These calculated values have been blurred a little, so none is exact.

The value we adopt for the approximate HSE06 with spin–orbit coupling segregation energy relative to the bulk of the P_Si defect coordinated to 2 Ge and 2 Si at site 1 in plane 1 of Si0.5Ge0.5/a-Ti0.33(Si,Ge)0.67 junction sample 2 is -0.94 eV.
The E_m in the (2 0 -1) plane (upper bound) obtained with approximate r²SCAN for interstitial Br (Br_i) diffusion in θ-Al2O3 (#12, q = +1) is 3.0 eV.
Density functional theory with approximate r2SCAN+rVV10 with HSE06 band edges puts the band offset VBM(MoTeS) − VBM(WSSe) for a vertical WSSe/MoTeS heterostructure of monolayers (remark: this method failed a lab check: barrier for holes) at about -1.09 eV.
What does approximate r²SCAN give for the lowest calculated energy vs. the NN pair (charge +3, separation 4.54 Å) of a N-site vacancy adjacent to Al on the Ga site in wurtzite GaN (#186)? -0.3 eV.
